Estimates, from a fitted model

For each compound: ML-estimated thermal conductivity [W/(m K)]; ML-estimated characteristic Debye temperature [K]; ML-estimated coefficient of thermal expansion [10⁻⁶/K]
PrOSbS2 = 1.71 250 14.5
NdSbSe2O (space group P4/nmm) = 1.52 215 14.5
CrAs2 = 6.4 431 11.8
BrCl = 1.24 128 50.4
Na0.1938Ag0.9462Mg1.83Al4.74Si1.23O12 = 3.41 639 5.5
Rb0.99Cs0.01Cl = 2.56 167 38.2
Zn0.3Mg0.7SiN2Yb0.02O0.03 = 10.5 800 4.2
Ba4ErB3O10 = 1.57 336 11.4